Surrogate-model predictions

formula; functional; remark; work of separation per unit area [J m-2]
NbP (001)/Ca3BiN (100) interface; ML-r2SCAN+rVV10; this method failed a lab check: work of separation; 2.01
YIr2 (100)/Ti (0001) interface; ML-r2SCAN+rVV10; -; 5.11